Approximate values: calculated results with some random noise added.

For C2/m CuAl(001) on I-42d MgSiAs2(001) (remark: this method failed a lab check: a barrier's change between two metals on one substrate), the φ_Bn at the approximate r²SCAN+rVV10 with HSE06 band edges level of theory is about 0.59 eV.
The approximate r²SCAN value of the energy to transfer the dopant from the In0.5Ga0.5P interior to the interface for Ge substituting for Al, Ga or In at the In0.5Al0.5P/In0.5Ga0.5P(001) interface (1.55×10¹⁴ atoms/cm²) is about 0.06 eV.
The approximate HSE functional places the complex binding energy for E_F = E_v + E_g/2 (> 0 is attractive) for a Ge(In)-F(i) pair in bixbyite In2O3 (remark: Ge_In–F_i can rearrange into a lower defect; F_i can rearrange into a lower defect) at 0.50 eV.
This section concerns vacancy-assisted diffusion of substitutional oxygen on carbon sites in 4H-SiC (P6_3mc, 2+ charge state), whose maximum saddle-point energy of jumps in which the solute moves in approximate HSE is 1.84 eV.
System: a C(As)-Te(As) pair in CuAu-type InGaAs2 (modeled as an ordered alloy); functional: approximate HSE; complex binding energy for neutral defects (> 0 is attractive): about 1.3 eV.
According to approximate r²SCAN, the upper limit on E_mig for 3D diffusion for In migration by the interstitial mechanism in GeO2 (P42/mnm, rutile, charge +3) (remark: In r2SCAN a form with the displaced host atom further from the guest, or the host further rearranged, lies up to 0.5 eV below the lowest compact form) equals about 1.2 eV.
The complex binding energy for neutral defects (> 0 is attractive) that approximate HSE assigns to a Cl(O)-Ge(Al) pair in sapphire (Al2O3) is about 4.10 eV.
The predicted ΔE_seg per defect for a Σ5(210) copper grain boundary (2-fold cell) with sulfur segregated to interstitial site 3 and carbon to the compressed substitutional site, using approximate r²SCAN (Ansatz, on a learned potential's structure, mesh ang: 32), is -0.38 eV.
Approximate HSE | a V(W)-H(i) pair in 2H-WSe2 | (-1/-2) double acceptor level below the conduction band | 0.0 eV
